tetragonal ordered CaTe0.75Se0.25 in I-42m, (102)-oriented surface
functional: ML-r2SCAN+rVV10
ionization potential: 5.26 eV

amorphous ZrO2 covered by Bi3Ga, with 2 O/nm² at the interface
functional: ML-r2SCAN meta-GGA
remark: a learned potential made the glass; this method failed a lab check
metal gate effective work function: 4.46 eV

monoclinic VMnCa2O4 in P2/m
functional: ML-HSE06 hybrid DFT
electronic contribution to the dielectric constant: 4.16

Sc5O5N in C2/m
functional: ML-r2SCAN meta-GGA
resistivity ρ at 300 K: 20.0 μΩ-cm